Surrogate-model predictions for possibly hypothetical materials (not simulated directly).

* Pb₄OS₃ [R3̄m]: ML-r2SCAN E_form -0.71 eV per atom
* Eu₂GeO₄ [Cmc2₁], (Eu_Ge + Ge_Eu) defect complex, charge: 0: ML-r2SCAN close anti-site pair energy 3.45 eV
* Au₃Sb [Pmmn], (Au_Sb + Sb_Au) defect complex, charge: 0: ML-r2SCAN close anti-site pair energy 0.49 eV
* KSrSb₂O₆(101) surface [P4/mmm]: ML-PBEsol specific surface energy 0.72 J m⁻²
* cubic SrTiO₃(110) on top of rhombohedral AlF₃(011̄2): ML-r2SCAN+rVV10 with HSE06 band edges VBM of SrTiO₃ relative to AlF₃ 3.35 eV
* YGaTe₃ [P2₁/m]: ML-r2SCAN+rVV10 E_form -0.99 eV per atom
* KNbO₃–Sr₀.₅Ba₀.₅ZrO₃ heterointerface, strained to SrTiO₃ (001): an ML model of a dielectric-dependent hybrid with spin–orbit coupling (remark: this method failed a lab check) CBM of Ba₀.₅Sr₀.₅ZrO₃ relative to KNbO₃ 2.31 eV
* Sr₂Zn₂Ga(101̄) surface [C2/m]: ML-r2SCAN specific surface energy 0.61 J m⁻²
* K6Co3Ag3TeI2 [P-1]: ML-r2SCAN+rVV10 CBM effective mass 1.60 m_e
* Ba₂YbAl₂O₆ [R3̄m]: ML-r2SCAN elastic shear modulus 53 GPa
* Cu₂GeTeSe₂ [P1̄]: ML-r2SCAN estimated band-gap energy 0.06 eV
* Cs₂ZrSi₃As₆ [C2/c], temperature: 300: ML-r2SCAN directionally averaged lattice thermal conductivity κl at 300 K for a monoisotopic composition (Peierls–Boltzmann equation, r2SCAN) 1.16 W m⁻¹ K⁻¹
* Ba0.5Ca0.5TiO3/SrHf0.25Ge0.75O3 on Ba0.5Sr0.5TiO3(001): an ML model of a dielectric-dependent hybrid with spin–orbit coupling (remark: this method failed a lab check) VBM of Ba₀.₅Ca₀.₅TiO₃ relative to SrHf₀.₂₅Ge₀.₇₅O₃ 0.22 eV
* P-4m2 CdZnTe2(100) [zincblende (110)] on Pm-3m KMgF3(100): ML-r2SCAN+rVV10 with HSE06 band edges VBM of CdZnTe₂ relative to KMgF₃ 4.42 eV
* Mg₄Zn₂AlSi(303̄1) surface [P6̄m2]: ML-r2SCAN specific surface energy 0.80 J m⁻²
* cubic Ca₃SnO(110) on a trigonal La₂O₃(0001) substrate: ML-r2SCAN+rVV10 (remark: this method failed a lab check) work of separation 0.74 J m⁻²
* Ta₅NbRu₆ [Immm]: ML-r2SCAN ħω_p 3.91 eV
* NaMo3Te3 [P63/m]: ML-r2SCAN+rVV10 elastic shear modulus 22.3 GPa
* BaAl₁₁(101) surface [I4₁/amd]: ML-r2SCAN work function Φ 3.63 eV
* Ti₃CoNa₄ [P2₁2₁2]: ML-r2SCAN ħω_p 2.17 eV
* α-Ga₂O₃(0001)–ZrAg interface: ML-r2SCAN interfacial energy σ -3.76 J m⁻²
* EuAgTiO₄(100) surface [Pbcm]: ML-r2SCAN specific surface energy 0.86 J m⁻²
* Ga₀.₄₃₇₅In₀.₅₆₂₅As–ZnTe heterointerface, strained to InP (001): ML-HSE06 with spin–orbit coupling (remark: this method failed a lab check) VBM of In₀.₅₆₂₅Ga₀.₄₃₇₅As relative to ZnTe -0.08 eV
* Na₅CuHf₃Te₃O₁₈ [P1̄]: ML-r2SCAN clamped-ion permittivity ε∞ computed with the r2SCAN functional 3.75
* melt-quenched amorphous (Sc₂O₃)₀.₃₇(GeO₂)₀.₅₁₉(Al₂O₃)₀.₁₁₁: an ML model of a learned potential mass density (ρ) 3.73 g/cm3
* Ba₃Sr₃Ge₂O₂ [P3̄m1]: ML-r2SCAN directionally averaged lattice thermal conductivity κl at 300 K for a monoisotopic composition (Peierls–Boltzmann equation, r2SCAN) 1.39 W m⁻¹ K⁻¹
* Ge₅Se₇ [P2₁/m]: ML-DD-r2SCANH with spin-orbit coupling estimated band-gap energy 0.71 eV
* SrGdAgTe₂Se [Cmcm]: ML-r2SCAN+rVV10 CBM effective mass 0.66 m_e
* Na2CaMnCl6 [R-3]: ML-r2SCAN+U+rVV10 estimated band-gap energy 4.77 eV
* La₄AgAu(001) surface [P4/mcc]: ML-RPBE RPBE-calculated nitrogen adsorption energy ΔE_N* -2.41 eV
* ReSiAg [P3m1]: ML-r2SCANh E_form 0.07 eV per atom
* KGeSb [P4/mmm]: ML-r2SCAN electron-phonon resistivity at 300 K 44.4 micro-ohm cm